ML-r²SCAN+rVV10 gives PbI2 monolayer on a TaN(110) electrode a unrelaxed work of separation of 2.37 J/m².
ML-r²SCAN+U+rVV10 predicts that CuHfBr6 (P-3, trigonal) (remark: without LO-TO splitting) has a highest zone-center phonon of 241 cm-1.
ML-r2SCAN predicts that amorphous titanium-iridium-molybdenum-phosphorus (52 at.% Ti, 8 at.% Ir, 3 at.% Mo and 37 at.% P) (remark: a learned potential made the glass) has a density of 6.00 g/cm³.
ML-r²SCAN+rVV10 predicts that Sc(0001)/In2O3(11−20) (corundum structure) (remark: this method failed a lab check) has a work of separation of 4.75 J/m².
ML-r2SCAN predicts that Tb25Pd3Pt2 (P-6m2, hexagonal) has a resistivity at 300 K of 211 μΩ cm.
ML-HSE06 + spin-orbit coupling gives the junction between In0.5625Ga0.4375As and In0.625Ga0.375As, (001) orientation, at the in-plane lattice constant of GaSb (remark: this method failed a lab check) a hole barrier from the first layer into the second of 0.02 eV.
ML-r²SCAN with hybrid band edges gives the Sc0.8Al0.2O1.29N0.14/4H-SiC interface (remark: a learned potential made the glass; this method failed a lab check) an electron barrier of 0.63 eV.
ML-r2SCAN gives amorphous Zn78Al22 oxide (remark: a learned potential made the glass) a static dielectric constant of 11.1.
ML-r²SCAN+rVV10 with HSE06 band edges predicts that CoSi(100) on AlSb(100) (remark: this method failed a lab check) has an electron barrier of 1.13 eV.
ML-r2SCAN gives BeMoS4 (I4_1/amd, tetragonal) a bulk modulus of 58 GPa.
ML-r2SCAN gives Zn2SnGeSb4 (I-4) an electronic permittivity of 17.6.
ML-r²SCAN with HSE06 band edges predicts that Zr2Ga deposited on ZnO(10-10) (remark: this method failed a lab check) has an electron barrier of -0.25 eV.
ML-r2SCAN predicts that the Pt4Al (1 1 0) surface (P4/m, tetragonal) has a surface energy of 1.96 J/m2.
ML-r2SCAN gives Er7Os4Pt3 (P4/mmm, tetragonal) (remark: 4f levels left out) an estimated band gap of 0.00 eV.
ML-r²SCAN+D3 gives amorphous germanium-silicon-arsenic-selenium (50 at.% Ge, 12 at.% Si, 14 at.% As and 24 at.% Se) (remark: a learned potential made the glass) a formation energy of -0.05 eV/atom.
ML-HSE06 gives the (0 1 0) face of dicalcium diarsenate (Ca2As2O7) (C2/m, monoclinic) (from the bulk band edges) an ionization potential of 7.05 eV.